# Output of a DFT surrogate for possibly hypothetical materials (not simulated directly)

Ca3 Ga2 N4 (C2/c), silicon on the gallium site (SiGa) / ML-r2SCAN with HSE06 band edges (remark: further charges may be stable) / transition level above valence band (0/-1) 3.16 eV
CsAlSi3As4 (P2), Li on Si's site / ML-r2SCAN with HSE06 band edges (remark: further charges may be stable) / transition level above valence band (0/-1) 0.42 eV
Ag1 Sc1 Te4 V2 (Pmna), titanium on the vanadium site (Ti_V) / ML-r2SCAN with HSE06 band edges (remark: further charges may be stable) / transition level above valence band (0/-1) 1.06 eV
BaNd2S4 (Pnma), O on S's site / ML-r2SCAN+rVV10 with HSE06 band edges (remark: further charges may be stable; 4f levels left out) / transition level above valence band (0/-1) 2.97 eV
Co2 Cs2 In2 Te9 Zr2 (R-3), arsenic on the tellurium site (AsTe) / ML-r2SCAN+rVV10 with HSE06 band edges (remark: further charges may be stable) / transition level above valence band (0/-1) 0.17 eV
Mg2 S4 Si1 (Pnma), antimony on the sulfur site (SbS) / ML-hybrid DFT (HSE06) (remark: further charges may be stable) / transition level above valence band (0/-1) 2.27 eV
NaP (P212121), C on P's site / ML-hybrid DFT (HSE06) (remark: further charges may be stable) / transition level above valence band (0/-1) 0.86 eV
S2 Sc2 Se1 (Immm), magnesium on the selenium site (MgSe) / ML-hybrid DFT (HSE06) (remark: further charges may be stable) / transition level above valence band (0/-1) 2.20 eV
Ag2 F2 O6 Se2 Zr1 (Cmce), scandium on the zirconium site (ScZr) / ML-r2SCAN with HSE06 band edges (remark: further charges may be stable) / transition level above valence band (0/-1) 0.96 eV
Ag2 B1 Bi2 Li1 Se6 (P-1), silver on the bismuth site (AgBi) / ML-r2SCAN+rVV10 with HSE06 band edges (remark: further charges may be stable) / transition level above valence band (0/-1) 0.10 eV
Ag1 Al6 Ga3 P4 Se8 (Cc), bromine on the selenium site (BrSe) / ML-hybrid DFT (HSE06) (remark: further charges may be stable) / transition level above valence band (0/-1) 1.82 eV
CuCdGaS3 (Cm), Li on Cd's site / ML-r2SCAN with HSE06 band edges (remark: further charges may be stable) / transition level above valence band (0/-1) 0.14 eV
SrMoO4 (strontium molybdate) (I4_1/a), copper interstitial defect (Cu_i) / ML-DD-RSH-CAM (remark: further charges may be stable) / transition level above valence band (0/-1) 6.33 eV
BaO (Fm-3m), K on Ba's site / ML-r2SCAN with HSE06 band edges (remark: further charges may be stable) / transition level above valence band (0/-1) 0.33 eV
Fe1 S1 Se1 (P2/m), sulfur on the iron site (SFe) / ML-r2SCAN with HSE06 band edges (remark: further charges may be stable) / transition level above valence band (0/-1) 1.04 eV
N2 O1 Zr2 (Immm), niobium on the zirconium site (NbZr) / ML-hybrid DFT (HSE06) (remark: further charges may be stable) / transition level above valence band (0/-1) 2.78 eV
Ca2Cd2P2Se (R-3m), N on Se's site / ML-r2SCAN with HSE06 band edges (remark: further charges may be stable) / transition level above valence band (0/-1) 0.03 eV
perovskite calcium hafnium sulfide, aluminum on the hafnium site (AlHf) / ML-DD-RSH-CAM (remark: further charges may be stable) / transition level above valence band (0/-1) 0.30 eV
Ba2ZnF6 (I4/mmm), O on F's site / ML-r2SCAN with HSE06 band edges (remark: further charges may be stable) / transition level above valence band (0/-1) 2.52 eV
Ga3 S6 Y1 (P2_1/m), magnesium on the yttrium site (MgY) / ML-DD-RSH-CAM (remark: further charges may be stable) / transition level above valence band (0/-1) 0.42 eV
BaGe4O9 (P321), Sm on Ge's site / ML-hybrid DFT (HSE06) (remark: further charges may be stable; 4f levels left out) / transition level above valence band (0/-1) 1.43 eV
AlAsO4 (P3121), N on As's site / ML-r2SCAN with HSE06 band edges (remark: further charges may be stable) / transition level above valence band (0/-1) 4.23 eV
In2 S4 Zn1 (Pnma), lithium on the zinc site (LiZn) / ML-r2SCAN with HSE06 band edges (remark: further charges may be stable) / transition level above valence band (0/-1) 0.31 eV
Ca1 K2 S4 Sn1 (I-42m), chlorine on the sulfur site (ClS) / ML-DD-RSH-CAM (remark: further charges may be stable) / transition level above valence band (0/-1) 3.23 eV
C5H5NO3S (P1), iron on the hydrogen site (FeH) / ML-hybrid DFT (HSE06) (remark: further charges may be stable) / transition level above valence band (0/-1) 3.71 eV
CaBi2Se4 (Pnma), aluminum-on-bismuth substitution / ML-r2SCAN with HSE06 band edges (remark: further charges may be stable) / transition level above valence band (0/-1) 1.60 eV
Cr3 Mg1 Mo3 Se12 Te1 (P2), selenium vacancy (VSe) / ML-r2SCAN+rVV10 with HSE06 band edges (remark: further charges may be stable) / transition level above valence band (0/-1) 0.74 eV
SnO2 (tin dioxide) (Pbcn), boron on the oxygen site (BO) / ML-hybrid DFT (HSE06) (remark: further charges may be stable) / transition level above valence band (0/-1) 3.20 eV
O6 Sc2 W1 (P4_2/mnm), tungsten on the scandium site (WSc) / ML-hybrid DFT (HSE06) (remark: further charges may be stable) / transition level above valence band (0/-1) 3.44 eV
melilite-type Ba2MgGe2O7, palladium on the germanium site (PdGe) / ML-r2SCAN with HSE06 band edges (remark: further charges may be stable) / transition level above valence band (0/-1) 3.18 eV
BaZrO3 (barium zirconate) (Pm-3m), niobium on the zirconium site (NbZr) / ML-DD-RSH-CAM (remark: further charges may be stable) / transition level above valence band (0/-1) 5.02 eV
Co1 Nb1 Si1 (F-43m), gold on the silicon site (AuSi) / ML-DFT (r2SCAN) (remark: further charges may be stable) / transition level above valence band (0/-1) 0.67 eV